Output of a DFT surrogate for known or invented materials:

formula & symmetry & case & functional & remark & result \\
\hline
(0001) C13H16O surface & No. 147 & - & ML-r2SCAN meta-GGA & - & ionization energy 4.76 eV \\
crystalline Ti3NbC4 gate on a-ZrO2, with 7 interfacial O atoms per nm² & - & - & ML-r2SCAN meta-GGA & a learned potential made the glass; this method failed a lab check & effective work function 3.73 eV \\
K(110)–Ta-ended ε-TaN-type TaN(0001) interface & - & - & ML-r2SCAN+rVV10 & this method failed a lab check & work of separation 1.33 J/m² \\
Cr(110)–ZnO(10−10) interface & - & - & ML-r2SCAN+rVV10 with HSE06 band edges & - & electron barrier -0.25 eV \\
titanium & No. 194 & dilute-limit Nb incorporation & ML-r2SCAN meta-GGA & - & heat of solution from its element 0.39 eV \\
AgTa0.25Sb0.75O3–PbSn0.25Ti0.75O3 heterointerface on SrTiO3(001) & - & - & an ML model of a dielectric-dependent hybrid + spin-orbit coupling & this method failed a lab check & hole barrier from the first layer into the second -0.57 eV \\
niobium aluminum carbide (Nb2Al2C3) & No. 123 & - & ML-DFT (PBEsol) & - & bulk modulus 225 GPa \\
La21.9Al12.5Si4.7O60.9 glass & - & - & an ML model of a learned potential & - & density 4.95 g/cm³ \\
scandium niobium fluoride (Sc4Nb4F27) & No. 2 & - & ML-r2SCAN meta-GGA & - & mean electron mass 10.0 m_e \\
amorphous Si30Se25Te45 & - & - & ML-r2SCAN+rVV10 & a learned potential made the glass & Young's modulus 14.3 GPa \\
Sr-Rh-Cu compound Sr2Rh3Cu & No. 166 & (10-12)-oriented surface & ML-r2SCAN meta-GGA & - & surface energy 1.14 J/m2 \\
ML MoSi2N4/Os(10-10) interface & - & - & ML-r2SCAN+rVV10 & - & unrelaxed work of separation 0.54 J/m² \\
LaHf19Tl6N18 & R-3m & - & ML-r2SCAN meta-GGA & - & predicted band gap 0.00 eV \\
CaZrO3/LaGa0.25Sc0.75O3 on LaAl0.75Y0.25O3(001) & - & - & an ML model of a dielectric-dependent hybrid + spin-orbit coupling & this method failed a lab check & electron barrier from the first layer into the second 0.76 eV \\
OSb2Sr4 & No. 139 & neutral Sr vacancy, in the strontium-rich limit & ML-r2SCAN meta-GGA & - & defect formation energy 3.57 eV \\
Si21.2Y16.9Al1.2O43.1N17.6 glass & - & - & ML-r2SCAN meta-GGA & a learned potential made the glass & formation energy -2.74 eV/atom \\